Neither calculated nor measured, every value below is a machine-learned model's estimate of what the named method would find. Some random noise has been added.

In ML-r2SCAN, the relaxed work of separation associated with an overlayer of NiAl(110) on MoC(10-10) with 5.4e14 N atoms per square centimetre at the buried interface (remark: not checked against measurements) is 2.38 J/m2.
The relaxed separation work that ML-r2SCAN assigns to YF3(001) covered first with Cl at 0.17 monolayer coverage and then with Ag(111) (remark: not checked against measurements) is about 0.50 J/m2.
For an interface holding 9.3e14 Cl atoms per square centimetre between Rh(001) and ZrSiO4(101) (remark: not checked against measurements), the relaxed adhesion energy (work per area to split the interface, minimized over which surface keeps the impurity) at the ML-r2SCAN level of theory is about 0.0 J/m2.
The ML-r2SCAN+rVV10 data give the work of separation after relaxation for Cr(110) in contact with NbN(001) across an interface containing 5.2 atoms/nm² of S (remark: this method has passed no lab check, and failed one on pairs that react) as 0.96 J/m2.
